Surrogate-model predictions

| Formula | Space group | System | Theory | Result |
|---|---|---|---|---|
| diamond cubic Si | - | Pt_{Si}–Ag_{Si} complex | surrogate HSE06 | Eb for Ag_{Si} (q = -1) + Pt_{Si} (q = 0) ⇌ (Ag_{Si}-Pt_{Si}) (q = -1) (positive = bound) 1.72 eV |
| beta-Si3N4 | - | Zr_{Si}–Sn_{Si} complex | ML-predicted HSE06 | Eb for Sn_{Si} (q = 0) + Zr_{Si} (q = 0) ⇌ (Sn_{Si}-Zr_{Si}) (q = 0) (positive = bound) -0.09 eV |
| monoclinic Ga2O3 | - | Ga_{i}–Re_{Ga} complex | estimated HSE06 | Eb for Re_{Ga} (q = +1) + Ga_{i} (q = +3) ⇌ (Re_{Ga}-Ga_{i}) (q = +4) (positive = bound) -0.84 eV |
| wurtzite BeO | P63mc, hexagonal | Li_{i}–Y_{Be} complex | estimated HSE06 | Eb for Y_{Be} (q = +1) + Li_{i} (q = +1) ⇌ (Y_{Be}-Li_{i}) (q = +2) (positive = bound) -0.55 eV |